# Output of a DFT surrogate for materials that may not exist (not first-principles results)

According to ML-r2SCAN meta-GGA, the NiSb/ZnO (10-10) interface has a specific interface energy γ<sub>i</sub> of 1.22 J m-2. At the ML-r2SCAN meta-GGA level, the MoSi<sub>2</sub>/ZnO (10-10) interface shows a specific interface energy γ<sub>i</sub> of 1.35 J m-2. According to ML-r2SCAN meta-GGA, CoAl on InAs(001) has a specific interface energy γ<sub>i</sub> of 1.37 J m-2. According to ML-r2SCAN meta-GGA, the NiB/β-Ga<sub>2</sub>O<sub>3</sub> (001) interface has a specific interface energy γ<sub>i</sub> of 1.25 J m-2.